# Properties predicted by machine learning for possibly hypothetical materials

## V₂Sr₃Pt in I4₁/amd
ML-r²SCAN results
lowest plasma frequency: 1.16 eV